Estimates for ideal, clean interfaces

{"formula": "Pm-3m KMgF3(110) on Pm-3m RbGeI3(100)", "xc": "ML-predicted r2SCAN+rVV10", "separation work [J/m2]": 0.3}
{"formula": "Cu₂GeTe₃(010)/Mo₅Ge₃(110) stack", "xc": "ML-predicted r2SCAN+rVV10", "separation work [J/m2]": 2.1}
{"formula": "WC(101̄0)/CoGa₃(100) stack", "xc": "ML-predicted r2SCAN+rVV10", "separation work [J/m2]": 3}
{"formula": "P-62m Pd2Si(11-21) on F-43m ZnTe(110)", "xc": "ML-predicted r2SCAN+rVV10", "remark": "this method failed a lab check: work of separation", "separation work [J/m2]": 0.9}
{"formula": "Tl(0001)/IrSi(011)", "xc": "ML-predicted r2SCAN+rVV10", "remark": "this method has passed no lab check, and failed one on pairs that react", "ideal work of separation (W_sep) [J/m2]": 1.5}
{"formula": "PtO₂(110)/cubic ZnS(110) stack", "xc": "ML-predicted r2SCAN+rVV10", "separation work [J/m2]": 1.3}
{"formula": "Pm-3m NdCd(111) on Im-3m Ta(110)", "xc": "ML-predicted r2SCAN+rVV10", "separation work [J/m2]": 2.8}
{"formula": "SrPd₂(100)/FeB(210) stack", "xc": "ML-predicted r2SCAN+rVV10", "separation work [J/m2]": 2.5}